Values estimated by a neural network for possibly hypothetical materials (not simulated directly).

Task: estimate the ML-r2SCAN+rVV10 with HSE06 band edges result for V_Sr in As1 Bi1 Sr2 Zn1 (space group Cmc2₁) (in the growth limit that most favours this defect) (remark: further charges may be stable).
Answer: ΔHf (EF = E_VBM + Eg/2) 1.70 eV

Q: What does ML-r2SCAN+rVV10 give for Au(110) grown on Ag₃Sn(100) (remark: this method failed a lab check)?
A: The work of separation (WoS) is 2.14 J m-2.

Task: estimate the ML-r2SCAN+rVV10 result for a-Ta₀.₅₃La₀.₂₆Bi₀.₂₁O₂.₀₃ (remark: a learned potential made the glass).
Answer: density 7.73 g/cc

Q: What does ML-r²SCAN give for Au3 In1 Sr2 Zn4 (space group P4̄m2)?
A: The predicted band gap Eg is 0.00 eV.

Task: estimate the ML-HSE06+SOC result for MgS0.5Te0.5/AlP0.125Sb0.875 on ZnTe(001) (remark: this method failed a lab check).
Answer: valence band offset ΔEv (positive if lower in the second layer) -1.42 eV

Task: estimate the ML-r2SCAN+rVV10, from the Fermi surface result for Bi2 Rh1 Y6 (space group P6̄2m).
Answer: direction-averaged plasma frequency 1.94 eV

Task: estimate the ML-r²SCAN result for Al4 Au1 Li2 Pt3 (space group F222).
Answer: bulk elastic modulus 132 GPa

Task: estimate the ML model of a dielectric-dependent hybrid+SOC result for a β-Ga₁.₇₅In₀.₂₅O₃/β-Ga₀.₅Al₁.₅O₃ heterostructure, (010) orientation, at the in-plane lattice constant of β-Al₀.₇₅Ga₁.₂₅O₃ (remark: this method failed a lab check).
Answer: valence band offset ΔEv (positive if lower in the second layer) 0.14 eV

Task: estimate the ML-HSE06+SOC result for a Ge₀.₄₀₆₂₅Si₀.₅₉₃₇₅/Ge₀.₃₇₅Si₀.₆₂₅ heterostructure, (001) orientation, at the in-plane lattice constant of Si (remark: this method failed a lab check).
Answer: conduction band offset ΔEc (positive if lower in the first layer) -0.01 eV

Q: What does ML-r²SCAN give for the Bi4 Pb1 S7 (111̄) surface (space group C2/m)?
A: The specific surface energy is 0.28 J m-2.

Q: What does ML-r²SCAN give for a neutral Ga vacancy in CaAu2Ga (space group Pnma) (Ga-rich)?
A: The ΔEf is 1.25 eV.

Q: What does ML-r2SCAN+rVV10 give for Ti and Pt on each other's sites in Pt3TiO8 (space group P-1) (charge: 0)?
A: The close anti-site pair energy is -0.07 eV.